According to ML-r²SCAN and r²SCAN+rVV10, KNdTe2 (R-3m) has an ion-clamped dielectric constant of 6.07.
According to ML-r²SCAN and HSE06, MgBO2F (Pbca) has an ion-clamped dielectric constant of 2.34.
At the ML-HSEsol level, BeGeSb2 (I-42d) shows an ion-clamped dielectric constant of 13.3.
According to ML-DFT-HSE06, ZnTiO3 (C2/m) has an ion-clamped dielectric constant of 4.38.
According to ML-r²SCAN+U and HSE06, SrBaCrNbO6 (Pc) has an ion-clamped dielectric constant of 4.77.
According to ML-DFT-r2SCAN, Hg2V2O7 (P-1) has an ion-clamped dielectric constant of 5.09.
According to ML-DFT-r2SCAN, Bi2Sr2Te5 (P-3m1) has an optical dielectric constant calculated with r2SCAN of 11.9.
According to ML-DFT-r2SCAN, SrAl2S4 (Cccm) has an ion-clamped dielectric constant of 4.17.
At the ML-DFT-HSE06 level, PbScO2F (P4mm) shows an ion-clamped dielectric constant of 4.08.
At the ML-DFT-r2SCAN level, Zn2InPN4 (Pmn21) shows an ion-clamped dielectric constant of 5.45.
At the ML-DFT-HSE06 level, AgLaO2 (R-3) shows an ion-clamped dielectric constant of 4.02.
According to ML-DFT-r2SCAN, Pb6(BP4O16)(PO4) (P-4) has an optical dielectric constant calculated with r2SCAN of 3.65.